Na<sub>2</sub>AgAs(130) surface (Cmcm) by an ML model of the study of adsorption in HSE06 (starting from r2SCAN's structures) => HSE06-calculated sulfur adsorption energy ΔE_S -0.54 eV
MgV2Ga4 (I4/mmm), (114) surface by an ML model of the study of adsorption in HSE06+D4 (starting from r2SCAN's structures) => H adsorption energy (HSE06+D4) -0.64 eV
Sn3O2Pa2 (Cmmm), (010) surface by ML-RPBE => RPBE adsorption energy of COOH -0.27 eV
Rh<sub>2</sub>MnSb(111) surface (Fm-3m) by ML-RPBE => RPBE adsorption energy of CO -1.35 eV
Mg<sub>2</sub>Pd<sub>4</sub>GaSn(110) surface (Fd-3m) by ML-BEEF-vdW, on RPBE's structures => ΔE_CO* (BEEF-vdW) -0.67 eV
Pd7MgAs2 (I4/mmm), (001) surface by an ML model of the study of adsorption in HSE06+D4 (starting from r2SCAN+rVV10's structures) => H adsorption energy (HSE06+D4) -0.55 eV
Mo<sub>2</sub>C (dimolybdenum carbide) (R-3m), (10-14)-oriented surface by ML-RPBE => DFT (RPBE) adsorption energy for N* -1.45 eV
ZrTa<sub>2</sub>N(100) surface (Cmmm) by ML-r2SCAN => adsorption energy E<sub>ads</sub> of C at the r2SCAN level 0.82 eV
CoNi<sub>9</sub>Sb<sub>2</sub>(100) surface (P4/mmm) by ML-r2SCAN => CO adsorption energy (r2SCAN) -2.18 eV
ZrTiSi(131) surface (Fmmm) by ML-RPBE => DFT (RPBE) adsorption energy for H* -1.07 eV
CeSrAs(0001) surface (P6<sub>3</sub>/mmc) by an ML model of the study of adsorption in HSE06+D4 (starting from r2SCAN's structures) => F adsorption energy (HSE06+D4) -3.30 eV
Ag7Te (Fm-3m), (210) surface by ML-RPBE => DFT (RPBE) adsorption energy for O* 1.74 eV